* V3Si on top of 4H-SiC(0001): ML-r2SCAN interfacial energy 2.05 J/m²
* ZrPdGe2 in P4/nmm, (103) surface: ML-r2SCAN WF 4.40 eV